These calculated values have been blurred a little, so none is exact

Crystal & Space group & Case & Theory & Remark & Result \\
\hline
monoclinic ZrO2 & - & C_O-H_i pair & approximate HSE06 & - & energy of the +1/-1 transition above the valence band top 2.34 eV \\
baddeleyite-type HfO2 & - & extra N atom between lattice sites and an extra H atom between lattice sites side by side & approximate HSE06 & H_i–N_i can rearrange into a lower defect & (+4/+3) level measured from the valence band maximum 0.92 eV \\
bulk hexagonal BN & - & Al on the B sublattice in the first coordination shell of a vacant N site & approximate HSE06 & Al_B–v_N(-1) has rearranged away from the named sites; some electrons of Al_B(-2) may be the host's own & binding energy for E_F pinned at the conduction band's bottom 2.67 eV \\
3C-SiC & - & V_Si-H_i complex & approximate HSE06 & v_Si–H_i can rearrange into a lower defect; v_Si can rearrange into a lower defect & pair binding energy at total charge 0 3.76 eV \\
zinc-blende GaAs & - & vacancy on the Ga sublattice directly beside C at a site normally held by As & approximate HSE06 & C_As–v_Ga can rearrange into a lower defect; v_Ga can rearrange into a lower defect & pair binding energy (C_As(-1) + v_Ga(-1) → C_As–v_Ga(-2)) -0.24 eV \\
alpha-quartz SiO2 & - & nearest-neighbor pair of an oxygen interstitial and carbon on the silicon site & approximate HSE06 & C_Si–O_i(-2) is lower with its parts further apart & transition level above valence band (0/-2) 5.16 eV \\
Al2O3 & C2/m & interstitial Fe atom with charge +1, θ-phase, unpaired electrons: 3 & approximate HSE06 & - & diffusion barrier (along [0 1 0]) 0.36 eV \\
zinc-blende GaP & - & nearest-neighbor pair of a V_P vacancy and Te on the P site & approximate HSE06 & Te_P–v_P can rearrange into a lower defect & transition level above valence band (+2/0) 0.78 eV \\
β-Ga2O3 & - & substitutional Li on the Ga site as a nearest neighbour of the Li-on-Ga substitution & approximate HSE06 & - & position of the 0/-1 level above the VBM 2.05 eV \\
HfZrO4 & Pc & V_O defect immediately neighbouring the N_O substitutional defect, an ordered alloy & approximate HSE06 & the host may rearrange around N_O–v_O(+7); N_O–v_O(+7) may not be converged; N_O–v_O(+5) may not be converged; a level of N_O–v_O may be missing & +7/+5 ionization level above the VBM 1.13 eV \\